These calculated values have been blurred a little, so none is exact.

Note on substitutional As on Ge or Si sites at the Si0.5Ge0.5/Ge(001) interface (1.55×10¹⁴ per cm²) (remark: the alloy is an ordered stand-in): E(impurity at interface) − E(impurity in bulk Ge) with approximate DFT-r2SCAN is -0.18 eV.
Modelling Al substituting for Ge or Si at the Si0.5Ge0.5/Si(111) heterointerface (1.95×10¹⁴ per cm²) (remark: the alloy is an ordered stand-in) with approximate DFT-HSE06, one finds that the E(impurity at interface) − E(impurity in bulk Si) is about -0.3 eV.
Next is B substituting for Ge or Si at the Si0.5Ge0.5/Si(110) heterointerface (1.19×10¹⁴ per cm²) (remark: the alloy is an ordered stand-in), where approximate DFT-HSE06 puts the E(impurity at interface) − E(impurity in bulk Si) at about -0.29 eV.
We report the approximate DFT-HSE06 dopant energy at the interface relative to that in bulk In0.5Ga0.5P for cadmium sitting on gallium or indium sites where the In0.5Ga0.5P layer meets the underlying GaAs(001) (1.56×10¹⁴ per cm²) as -0.20 eV.
For the In0.5Al0.5As/In0.5Ga0.5As(001) heterojunction with an interfacial Cl interstitial (1.44×10¹⁴ per cm²), the dopant energy at the interface relative to that in bulk In0.5Al0.5As expected from approximate DFT-HSE06 is -0.06 eV.
In the approximate DFT-r2SCAN description of Na as an interstitial at the interface of Si on Si0.75Ge0.25(001) (1.66×10¹⁴ per cm²) (remark: the alloy is an ordered stand-in), the dopant energy at the interface relative to that in bulk Si0.75Ge0.25 is about 0.07 eV.
If you need the E(impurity at interface) − E(impurity in bulk Si) for the Ge/Si(001) heterostructure with an interfacial Ge or Si atom replaced by Tl (0.84×10¹⁴ per cm²), approximate DFT-r2SCAN gives about -0.34 eV.
[approximate DFT-r2SCAN] The dopant energy at the interface relative to that in bulk Si0.75Ge0.25 for the H interstitial at the interface between the Si layer and the underlying Si0.75Ge0.25(001) (1.66×10¹⁴ per cm²) (remark: the alloy is an ordered stand-in) is about 0.02 eV.
Approximate DFT-HSE06 predicts the dopant energy at the interface relative to that in bulk Si0.5Ge0.5 for Br in an interfacial interstitial site of the Si0.5Ge0.5/Ge(001) heterostructure (1.55×10¹⁴ per cm²) (remark: the alloy is an ordered stand-in) to be -0.05 eV.
The approximate DFT-r2SCAN number for the dopant energy at the interface relative to that in bulk In0.5Ga0.5P of Mg in place of Al, Ga or In at the interface of In0.5Al0.5P on In0.5Ga0.5P(001) (0.78×10¹⁴ per cm²) is 0.0 eV.
Here the dopant energy at the interface relative to that in bulk Si0.5Ge0.5 for H in an interfacial interstitial site of the Si0.5Ge0.5/Si(001) heterostructure (1.69×10¹⁴ per cm²) (remark: the alloy is an ordered stand-in) is given by approximate DFT-r2SCAN as about 0.0 eV.
The approximate DFT-HSE06 prediction for the E(impurity at interface) − E(impurity in bulk Si) of indium occupying the silicon site at the interface of GaP grown on (001)-oriented silicon (1.69×10¹⁴ per cm²) is -0.9 eV.
